Within ML-r2SCAN+rVV10 with HSE06 band edges, Br on Te's site in InSiTe3 [P-31m] (in the growth that favours it most) (remark: further charges may be stable) is found to have a defect formation energy of the 0 charge state for EF at the valence band edge of 0.73 eV. Within ML-r2SCAN with HSE06 band edges, Sb_Sn in stannite SnHgCu2S4 (under the most favorable growth conditions for the defect) (remark: further charges may be stable) is found to have a defect formation energy of the 0 charge state for EF at the valence band edge of 0.88 eV. F_Te in mercury beryllium telluride (HgBeTe2) [I-42d] (under the most favorable growth conditions for the defect) was studied in ML-r2SCAN+rVV10 with HSE06 band edges (remark: further charges may be stable), where its defect formation energy of the 0 charge state for EF at the valence band edge equals 2.37 eV. Within ML-r2SCAN+rVV10 with HSE06 band edges, Al_Be in ordered BeCdTe0.5Se1.5 [C2] (under the most favorable growth conditions for the defect) (remark: further charges may be stable) is found to have a defect formation energy of the 0 charge state for EF at the valence band edge of 1.22 eV. V_P in MgSiNP [I212121] (under the most favorable growth conditions for the defect) was studied in ML-r2SCAN with HSE06 band edges (remark: further charges may be stable), where its defect formation energy of the 0 charge state for EF at the valence band edge equals 3.12 eV. Within ML-r2SCAN+rVV10 with HSE06 band edges, Te on Se's site in Li2Ga2TeSe3 [C2] (in the growth that favours it most) (remark: further charges may be stable) is found to have a defect formation energy of the 0 charge state for EF at the valence band edge of 0.05 eV. In vacancy in Sr2InNbO6 [I4/m] (in the growth that favours it most) was studied in ML-r2SCAN with HSE06 band edges (remark: further charges may be stable), where its defect formation energy of the 0 charge state for EF at the valence band edge equals 4.88 eV. Within ML-r2SCAN+rVV10 with HSE06 band edges, Ga on Se's site in Y2MgSe4 [Fd-3m] (in the growth that favours it most) (remark: further charges may be stable) is found to have a defect formation energy of the 0 charge state for EF at the valence band edge of 3.21 eV. Pd_Ga in Ga4CdAs4S [R3m] (under the most favorable growth conditions for the defect) was studied in ML-r2SCAN with HSE06 band edges (remark: further charges may be stable), where its defect formation energy of the 0 charge state for EF at the valence band edge equals 2.07 eV. Within ML-r2SCAN with HSE06 band edges, H_i in calcium copper zinc arsenide (Ca3Cu2Zn2As4) [P-3m1] (under the most favorable growth conditions for the defect) (remark: further charges may be stable) is found to have a defect formation energy of the 0 charge state for EF at the valence band edge of 1.15 eV. Fe_Mg in ordered Cd0.5Mg0.5SiP2 [P-1] (under the most favorable growth conditions for the defect) was studied in ML-r2SCAN with HSE06 band edges (remark: further charges may be stable), where its defect formation energy of the 0 charge state for EF at the valence band edge equals 0.92 eV. Within ML-r2SCAN with HSE06 band edges, Nb on W's site in Lu2WO6 [P212121] (in the growth that favours it most) (remark: further charges may be stable) is found to have a defect formation energy of the 0 charge state for EF at the valence band edge of 2.13 eV. Within ML-r2SCAN+rVV10 with HSE06 band edges, Dy_Al in ordered AlSb0.5As0.5 [I-42d] (under the most favorable growth conditions for the defect) (remark: further charges may be stable) is found to have a defect formation energy of the 0 charge state for EF at the valence band edge of 2.08 eV. In_Be in magnesium beryllium sulfide (MgBeS2) [I-42d] (under the most favorable growth conditions for the defect) was studied in ML-r2SCAN with HSE06 band edges (remark: further charges may be stable), where its defect formation energy of the 0 charge state for EF at the valence band edge equals 1.84 eV. Within ML-r2SCAN with HSE06 band edges, Sn on Bi's site in BiNbPdS3 [P212121] (in the growth that favours it most) (remark: further charges may be stable) is found to have a defect formation energy of the 0 charge state for EF at the valence band edge of 0.79 eV. As on Te's site in InAlTe3 [Cc] (in the growth that favours it most) was studied in ML-r2SCAN+rVV10 with HSE06 band edges (remark: further charges may be stable), where its defect formation energy of the 0 charge state for EF at the valence band edge equals 1.11 eV.